Estimates, from a fitted model

For each compound: ML-estimated direct gap [eV]; ML-estimated highest Raman-active frequency [cm⁻¹]; ML-estimated thermal conductivity [W/(m K)]
Cu2RuS4: 0.86, 420, 4.15
K2PdN2: 1.87, 1100, 3.23
SiS₁.₂Se₀.₈ [P3̄m1, trigonal]: 3.59, 580, 5.6
Tb₀.₁Mg₁.₉Si: 1.27, 300, 3.49
AgTb₂I₇: 3.01, 160, 0.381
Ag₃GaS₃: 2.02, 370, 0.343
Li₂V₂Zn₃H₂O₁₀: 4.18, 1700, 1.89
RbTaO2 [P1]: 1.87, 620, 6.4
Tb3Al2N5: 2.94, 740, 3.42
CsYBr₄: 5.24, 200, 0.61
K2Re3Se6 [C2/c]: 0.92, 270, 1.51
La₃AlO₆: 5.90, 720, 2.98
AgCr₀.₉₆Sn₀.₀₄O₂: 2.82, 660, 3.88
Cd₃Se₂Cl₂: 3.20, 250, 0.87
KNiO₃: 2.11, 710, 4.75
Al₄SiSn₄: 1.00, 340, 13.5